Machine-learning estimates, not calculations

[estimated r2SCAN] SiC, interstitial P atom in the +2 charge state, 3C: kinetic barrier to long-range diffusion = 2.16 eV
[estimated r2SCAN] bulk 2H-MoS2, diffusing H interstitials with charge -1: long-range migration barrier = 0.67 eV
[surrogate r2SCAN] YOF (R-3m), interstitial tungsten diffusion, rhombohedral, charge +6: migration energy = 2.47 eV
[surrogate r2SCAN] HfO2, Co interstitial in the +2 charge state, polar orthorhombic: migration barrier = 2.76 eV
[estimated r2SCAN] SrTiO3 (I4/mcm), interstitial W diffusion, tetragonal, charge +4: migration barrier = 2.67 eV
[ML-predicted HSE06] MgO (Fm-3m), vacancy-mediated phosphorus diffusion, rock-salt, on O's site, paired with a vacancy of O, charge +1: migration barrier = 2.78 eV
[surrogate r2SCAN] zinc-blende CdTe, La on interstitial sites in the +3 charge state: migration barrier = 1.1 eV
[estimated r2SCAN] TaC (Fm-3m), vacancy-assisted Au on Ta sites (with V_Ta), rock-salt: migration barrier = 4.37 eV
[ML-predicted r2SCAN] HfZrO4, diffusing Ta interstitials carrying total charge +5, ordered ferroelectric: kinetic barrier to long-range diffusion = 2.35 eV
[estimated r2SCAN] GeO2 (P42/mnm), Sb migration by the interstitial mechanism, rutile, charge +5: long-range migration barrier = 2.12 eV
[ML-predicted r2SCAN] garnet Y3Al5O12, mobile interstitial Bi in the -1 charge state: activation energy for migration = 0.86 eV
[ML-predicted r2SCAN] zinc-blende ZnTe, Sc substituting Zn and migrating via a Zn vacancy in the -1 charge state: energy barrier for diffusion (excluding formation) = 1.34 eV
[estimated r2SCAN] Si2N2O (Cmc21), chromium migration by the interstitial mechanism, orthorhombic, charge 0: long-range migration barrier = 0.54 eV
[ML-estimated HSE06] hexagonal La2O3, +2 state of Se_O with a neighbouring V_O: long-range migration barrier = 1.7 eV
[surrogate r2SCAN] YF3 (Pnma), vacancy-mediated tellurium diffusion, orthorhombic, on F's site, paired with a vacancy of F, charge 0: migration energy = 1.67 eV
[surrogate r2SCAN] In2O3, vacancy-assisted Ta on In sites (with V_In) [-1], bixbyite: migration enthalpy = 3.13 eV